Rough figures, taken from calculations and perturbed at random.

According to approximate dielectric-dependent hybrid + SOC, the hole barrier from the first layer into the second for the β-Al1.5In0.25Ga0.25O3/β-Al1.25Ga0.75O3 heterojunction, strained to β-Al1.25Ga0.75O3 (010) (remark: this method failed a lab check: barrier for holes) equals -0.35 eV.
The short answer is that the approximate HSE06 + SOC hole barrier from the first layer into the second for AlAs/ZnS0.6875Te0.3125 on GaAs(110) is about 0.26 eV.
Within approximate HSE06 + SOC, the hole barrier from the first layer into the second for the Ge/GaAs0.8125Sb0.1875 heterojunction, strained to Ge (110) comes to 0.2 eV.
For the hole barrier from the first layer into the second of Al0.8125Ga0.1875N/Al0.5625Ga0.4375N on GaN(0001) (remark: this method failed a lab check: barrier for holes), approximate HSE06 + SOC yields about -0.10 eV.
This section concerns the MgS0.625Te0.375/AlP0.5Sb0.5 heterojunction, strained to InP (110), whose hole barrier from the first layer into the second in approximate HSE06 + SOC is about -1.0 eV.
Estimated hole barrier from the first layer into the second for the AlSb/In0.125Al0.875As0.375Sb0.625 heterojunction, strained to InAs (110) (approximate HSE06 + SOC): about 0.16 eV.
In approximate HSE06 + SOC, the hole barrier from the first layer into the second associated with the InP/In0.8125Al0.1875As heterojunction, strained to InP (110) is about -0.61 eV.
For reference, the approximate HSE06 + SOC hole barrier from the first layer into the second for the Si0.53125Ge0.46875/Si0.90625Sn0.09375 heterojunction, strained to Si0.5Ge0.5 (001) is about 0.07 eV.
In the case of the KTaO3/NaTa0.5Nb0.5O3 heterojunction, strained to KTa0.25Nb0.75O3 (001), the hole barrier from the first layer into the second from approximate dielectric-dependent hybrid + SOC is -0.01 eV.
Property: hole barrier from the first layer into the second; system: the GaAs0.6875P0.3125/AlP heterojunction, strained to AlP (001); approximate HSE06 + SOC value: about 1.12 eV.
Evaluating the hole barrier from the first layer into the second for the In0.875Ga0.125As/AlAs0.3125Sb0.6875 heterojunction, strained to AlAs0.3125Sb0.6875 (001) with approximate HSE06 + SOC gives about -0.04 eV.
For the Al0.3125Ga0.6875P/ZnS heterojunction, strained to ZnS (110), the hole barrier from the first layer into the second at the approximate HSE06 + SOC level of theory is about 1.13 eV.
The approximate HSE06 + SOC data give the hole barrier from the first layer into the second for the In0.4375Al0.5625As0.375P0.625/Al0.6875Ga0.3125As heterojunction, strained to GaAs (110) as -0.1 eV.
Approximate HSE06 + SOC hole barrier from the first layer into the second for the AlAs0.3125P0.6875/GaAs heterojunction, strained to GaAs (001): about -0.86 eV.
Within the approximate HSE06 + SOC approximation, the hole barrier from the first layer into the second for the InAs/In0.1875Ga0.8125Sb heterojunction, strained to InAs (001) takes the value about -0.66 eV.
If approximate HSE06 + SOC is used for the In0.5Ga0.5As/In0.9375Ga0.0625As0.5625P0.4375 heterojunction, strained to InP (001), the resulting hole barrier from the first layer into the second is about 0.06 eV.
